Estimates, from a fitted model

Columns: ML-estimated shear modulus [GPa]; ML-estimated volume per atom [Å³]; ML-estimated Debye temperature [kelvins]
Ba0.42Ni4Sb7.97Fe4.03: 58, 18.08, 309
Nb0.981B1.8Si0.2 (P6/mmm, No. 191): 196, 9.50, 788
LiIn2Pd: 30.6, 17.08, 237
Ge5Br4Cl6: 8.8, 27.4, 160
DyTb2Cd: 23.4, 28.4, 173
NdAs1.94Co1.71N0.06: 57, 16.78, 307
Mn2W3O8: 65, 11.51, 384
Nb0.05Zr0.95N0.935: 159, 12.04, 562
SiCuRh: 73, 12.73, 378
Mn12GePd3: 61, 14.14, 348
Hf2Be (Fd-3m, No. 227): 60, 17.83, 284
Li3SiF7: 24.9, 10.39, 470
Ta4SnSi3 (P63/mmc, No. 194): 94, 16.34, 339
As6O: 19.2, 22.6, 217
Mo5SiIn2: 89, 16.27, 355
Tb3AgInCd: 29.3, 25.3, 203